Output of a DFT surrogate for materials that may not exist.

According to ML-r²SCAN, Rb3AcSb2O6 [P-3m1, No. 164] has an electron effective mass of 1.09 electron masses.
According to ML-r²SCAN+rVV10, CdI2 [P2_12_12_1, No. 19] has an electron effective mass of 0.42 electron masses.
According to ML-r²SCAN+U, Sr2MgMoO6 [P2_1/c, No. 14] has an electron effective mass of 1.49 electron masses.
According to ML-r²SCAN, Li3WN3 [Cc, No. 9] has an electron effective mass of 1.25 electron masses.